{"formula": "ScMoO4Cl", "sg": "C2/m", "xc": "ML-r²SCAN", "hole effective mass [m₀]": 2.69}
{"formula": "cesium sodium scandium fluoride Cs2NaSc3F12", "sg": "Pm", "xc": "ML-r²SCAN", "hole effective mass [m₀]": 19.0}
{"formula": "CaSO4", "sg": "Pnma", "xc": "ML-r²SCAN, without spin-orbit coupling, averaged at 300 K, over all directions", "mean hole effective mass mh* [m₀]": 4.7}
{"formula": "BaPr4ZnCu2O9", "sg": "P21", "xc": "ML-r²SCAN", "hole effective mass [m₀]": 5.9}